Estimates, from a fitted model

ML-estimated formation enthalpy [eV atom⁻¹]:
Fe3O -0.54
As2CrO6 -1.7
Pr2Sn2VW2 -0.34
RuZn -0.07
MgGa2Sb (Cmcm) -0.19
O8STe3 -1.2
RbSrS2 -1.7
Co2In 0.06
Rh2Se3 -0.46
Sc2Y -0.13
Nb1.43Ni11.57 -0.16
Nd6Br13 -2.1
AsCl5 -0.59
Se3Tl5 -0.32
BrFe -0.57
cubic Ba2Mg0.96Zn0.04MoO6 (Fm-3m) -2.9
Eu4Pb -0.46
LaSb3 -0.75
AlP3 -0.39
CoLa -0.09
Li2Nd -0.02
Mn2Si -0.33
NNb2O5Sc -2.9
S13Sb4Tl12 -0.37
Nb2Cd2Te7 -0.44
CsF5Hf -3.8
MgSi -0.10
O3YYb -3.9
Nb5Pb3 -0.04
VH5 0.07
ClF -0.50
Cs4F6Ge -2.7